Estimates for ideal, clean interfaces

When a TaRu(101)/Pb(111) junction is calculated with ML-estimated r2SCAN+rVV10, the work of separation is 2.4 J/m².
We ran ML-estimated r2SCAN+rVV10 on an YNi$_{2}$(100)/AlGaAs$_{2}$(001) [zincblende (100)] junction (remark: this method failed a lab check: work of separation) and found that its work of separation is 2.4 J/m².
We ran ML-estimated r2SCAN+rVV10 on a Ta$_{5}$Si$_{3}$(110)/NbRh$_{3}$(100) junction and found that its work of separation is 5.2 J/m².
We ran ML-estimated r2SCAN+rVV10 on an YRh$_{2}$(110)/MgI$_{2}$(0001) junction (remark: this method failed a lab check: work of separation) and found that its work of separation is 0.7 J/m².